Source of all values: a machine-learned model estimating the named method's output, not calculations or measurements. Some random noise has been added.

We consider a vacant site bordered by two Te in substitutional positions in germanium after capturing Ti at an interstitial site (remark: all defects neutral), for which the ML-estimated HSE06 incremental interstitial binding energy is 2.1 eV.
Using ML-estimated HSE06, we find that the interstitial trapping energy for a vacancy decorated with two B on adjacent substitutional sites in silicon with a single Pd interstitial attached (remark: all defects neutral) is 3.98 eV.
Result for P on the Ge sublattice and substitutional Se side by side in Ge (Fd-3m), ML-estimated HSE06 level, pair stabilization energy (energy saved by combining two neutral defects into a neutral complex): 0.61 eV.
The ML-estimated HSE06 prediction for the defect-pair binding energy (all species neutral, positive for attraction) of one Pd atom in an interstitial position with the Zr interstitial as its nearest neighbour in silicon is 1.12 eV.
Turning to a single Co atom replacing Si in the first coordination shell of Mn on the Si sublattice in SiGe (F-43m), the ML-estimated HSE06 binding energy (separated minus paired, all defects neutral) amounts to 0.4 eV.
The ML-estimated HSE06 functional places the trap binding energy (last interstitial only, all species neutral, positive if trapped) for an extra N atom between lattice sites added to the Bi4V cluster in Si at about 0.7 eV.
For a pair of adjacent defects in germanium comprising O substituting for Ge and a single Ni interstitial, we find the ML-estimated HSE06 defect binding energy (pair and separate parts all uncharged, positive means bound) to be 1.71 eV.
Based on ML-estimated HSE06, the neutral complex binding energy for a complex of a single Ni atom replacing Ge and a single Sr atom replacing Ge at nearest-neighbour separation in SiGe (F-43m) is estimated at 1.34 eV.
For a system consisting of a dopant-vacancy complex of composition BSb2V in germanium, the ML-estimated HSE06 total binding energy (fully separated minus clustered, neutral charge states throughout) is about 3.1 eV.
